Machine-learning estimates, not calculations

cubic CoSi(100)/cubic RbMnF3(100) junction; ML-r²SCAN+rVV10 (remark: this method failed a lab check: work of separation); work of separation 1.2 J/m²